* (10-10)-oriented Cs2ThF6 surface (P321), from the bulk band edges: ML-r2SCAN ionization energy 7.58 eV
* (011)-oriented SrHfSnS5 surface (P21/m), from the bulk band edges: ML-r2SCAN ionization energy 6.04 eV
* (11-20)-oriented SrFeTeO6 surface (R-3), from the bulk band edges: ML-HSE06 ionization energy 7.68 eV
* MgCN2 (magnesium cyanamide) (R-3m), (11-20)-oriented surface, from the bulk band edges: ML-r2SCAN ionization energy 5.56 eV
* Cs6Pa3Cl7F14 (Fddd), (001) surface, from the bulk band edges: ML-HSE06 ionization energy 7.87 eV
* (011)-oriented C4Li12N2O10W2Ba2 surface (P21/c), from the bulk band edges: ML-r²SCAN+U+rVV10 ionization energy 3.08 eV
* Y2O2Se (P-3m1), (10-10) surface, from the bulk band edges: ML-r2SCAN ionization energy 5.83 eV
* YF3 (yttrium fluoride) (P63/mmc), (0001)-oriented surface, from the bulk band edges: ML-HSE06 ionization energy 10.73 eV
* SrTm2O4 (Pnma), (013) surface, from the bulk band edges: ML-r²SCAN+U (remark: 4f levels left out) ionization energy 5.51 eV
* (001)-oriented SrSc3O8 surface (C2/m), from the bulk band edges: ML-r²SCAN+U ionization energy 4.52 eV
* (02-1)-oriented Co2GaF7 surface (P-1), from the bulk band edges: ML-r²SCAN+U ionization energy 7.82 eV
* (111)-oriented Ca7GeI14Br2 surface (P21/c), from the bulk band edges: ML-HSE06 ionization energy 6.67 eV